Estimates for ideal, clean interfaces

## TiAl(101) on a MgB2(10−11) (aluminium diboride type) substrate
ML-r2SCAN+rVV10 results
remark: this method has passed no lab check, and failed one on pairs that react
interface separation energy: 3.4 J m-2

## Pd2B(110)/TiB2(0001)
ML-r2SCAN+rVV10 results
work of separation per unit area: 4.3 J m-2

## ZrS(001)/W2B(101)
ML-r2SCAN+rVV10 results
work of separation per unit area: 3 J m-2

## HfH2(101)/SrZrN2(10-14)
ML-r2SCAN+rVV10 results
remark: this method failed a lab check: work of separation
work of separation per unit area: 1.1 J m-2

## Sr(10-11)/Rh(111)
ML-r2SCAN+rVV10 results
work of separation per unit area: 2.7 J m-2

## SrHg(100)/Cu3Al(100)
ML-r2SCAN+rVV10 results
work of separation per unit area: 1.9 J m-2

## Fm-3m NaBr(100) on Fm-3m BaS(100)
ML-r2SCAN+rVV10 results
work of separation per unit area: 0.3 J m-2

## Ru7B3(10-10)/BaHBr(001)
ML-r2SCAN+rVV10 results
remark: this method failed a lab check: work of separation
work of separation per unit area: 0.9 J m-2

## BaMg2Sb2(0001)/HgCdO2(11-1)
ML-r2SCAN+rVV10 results
work of separation per unit area: 1.2 J m-2

## In(110)/Co2B(110)
ML-r2SCAN+rVV10 results
work of separation per unit area: 3.2 J m-2

## Sr2Nb5O9(001)/BeTe(110)
ML-r2SCAN+rVV10 results
remark: this method failed a lab check: work of separation
work of separation per unit area: 0.8 J m-2

## hexagonal Co(0001)/In(110)
ML-r2SCAN+rVV10 results
work of separation per unit area: 2.2 J m-2

## Cr3C2(100)/TbTe(100)
ML-r2SCAN+rVV10 results
work of separation per unit area: 2.1 J m-2

## TaP(001)/CuCrO2(1-102)
ML-r2SCAN+rVV10 results
remark: this method failed a lab check: work of separation
work of separation per unit area: 2.8 J m-2

## RbLaS2(0001)/NiTiO3(0001)
ML-r2SCAN+rVV10 results
work of separation per unit area: 0.8 J m-2

## YAg(100)/Hf3AlN(021)
ML-r2SCAN+rVV10 results
work of separation per unit area: 2.9 J m-2

## PdCoO2(01-15)/Nb3Ge(100)
ML-r2SCAN+rVV10 results
work of separation per unit area: 4.5 J m-2

## cubic CdS(110)/ScAlN2(010) [wurtzite (10-10)]
ML-r2SCAN+rVV10 results
work of separation per unit area: 1.5 J m-2

## Pd3S(111)/Ti(0001)
ML-r2SCAN+rVV10 results
work of separation per unit area: 4.8 J m-2

## P63mc InN(0001)A on P-1 HfZrO4(001) [baddeleyite (001)]
ML-r2SCAN+rVV10 results
work of separation per unit area: 2.1 J m-2

## VH2(110)/YGa2(0001)
ML-r2SCAN+rVV10 results
work of separation per unit area: 2.4 J m-2

## Fm-3m AcH2(110) on P63/m Ba4Ta2O9(0001)
ML-r2SCAN+rVV10 results
remark: this method failed a lab check: work of separation
work of separation per unit area: 0.9 J m-2

## Nb5Te4(110)/CoSi2(110)
ML-r2SCAN+rVV10 results
work of separation per unit area: 1.6 J m-2

## Pd4Se(001)/NaNO3(10-11)
ML-r2SCAN+rVV10 results
remark: this method failed a lab check: work of separation
work of separation per unit area: 0.7 J m-2